Estimated by a model fitted to DFT

Within ML-predicted HSE06, B on Si's site next to Pd on Si's site in Si-I is found to have an equilibrium binding energy at the conduction band's bottom of -0.19 eV.

C on As moving with a neighbouring V_As, q = -1 in GaAs [F-43m] (zinc-blende) was studied in estimated HSE06, where its kinetic barrier to long-range diffusion equals 2.62 eV.

Within estimated HSE06 hybrid DFT, vanadium at an interstitial site neighboring Mg at the W position in tungstenite (WS₂) [P6₃/mmc] is found to have a binding energy of the complex for (Mg_W–vanadiumᵢ)¹⁻ formed from Mg_W²⁻ + vanadiumᵢ¹⁺ (> 0 is attractive) of 2.75 eV.

Within surrogate HSE06, a single Fe interstitial directly beside Fe at a site normally held by Si in low quartz (SiO2) is found to have a binding energy (positive if they attract) (between neutral defects) of 3.99 eV.

Within surrogate HSE06, a Cu_i interstitial beside Na replacing a Hf atom in Hf0.5Zr0.5O2 in hafnia's polar orthorhombic form, with Hf and Zr in alternate (001) planes (remark: shallow levels aren't counted) is found to have a 0/-1 thermodynamic level below the CBM of 4.29 eV.

Within surrogate HSE06, a Cd_Al substitution next to Y on the Al site in α-Al2O3 (remark: shallow levels aren't counted) is found to have a +1/0 level, VBM-referenced of 0.59 eV.

Within surrogate HSE06, the Re_Ga-V_N pair in wurtzite GaN is found to have a complex binding energy for total charge +4 of -1.27 eV.

Ta on the Ga sublattice adjacent to interstitial H in zinc-blende GaP [F-43m] was studied in ML-predicted HSE06 (remark: shallow levels aren't counted), where its ε(+1/0) referenced to the valence band edge equals 1.28 eV.

Within ML-estimated HSE06, Na on Si's site next to Zr on Si's site in beta-Si3N4 (remark: shallow levels aren't counted) is found to have a ε(-1/-2) − E_V of 2.27 eV.

Pd at a site normally held by Ge with a single F interstitial as its nearest neighbour in Ge-I was studied in surrogate HSE06 (remark: shallow levels aren't counted), where its ε(-1/-2) − E_V equals 0.72 eV.

The As interstitial with charge +5 in SrTiO3 [I4/mcm] (tetragonal) was studied in ML-predicted r2SCAN, where its energy barrier for diffusion (excluding formation) equals 1.56 eV.

Within surrogate HSE06, a single In atom replacing Hf and Fe substituting for Hf side by side in monoclinic HfO2 (remark: shallow levels aren't counted) is found to have a transition level below conduction band (+1/0) of 5.14 eV.

The Ge_C substitutional defect with substitutional Sc on the Si site as its nearest neighbour in 4H-SiC was studied in ML-predicted HSE06 (remark: shallow levels aren't counted), where its +3/+2 ionization level above the VBM equals 0.14 eV.

Within ML-HSE06, Si at a site normally held by Ga directly beside Na at an interstitial site in beta-Ga2O3 is found to have a binding energy (positive if they attract) (Fermi level at the conduction band's bottom) of -0.39 eV.

The Ru_Zr–V_Zr complex in rock-salt ZrN was studied in estimated r2SCAN, where its migration barrier equals 3.76 eV.

Within ML-HSE06, a complex of the Ga_Zr substitutional defect and the As_Zr substitutional defect at nearest-neighbour separation in m-ZrO2 is found to have a binding energy for As_Zr(+1) + Ga_Zr(+1) → As_Zr–Ga_Zr(+2) of 0.44 eV.